Machine-learning estimates, not calculations

When a F_O-P_Hf pair in baddeleyite-type HfO2 is calculated with ML-HSE06 (remark: shallow levels aren't counted), the transition level (+2/0) above Ev is 3.87 eV.